{"formula": "CaAgSn3", "sg": "Cm", "xc": "ML-r²SCAN", "heat of formation [eV atom⁻¹]": -0.25}
{"formula": "tetragonal Ag₃Fe(001)", "sg": "P4/nmm", "xc": "ML-r²SCAN", "workfunction [eV]": 4.21}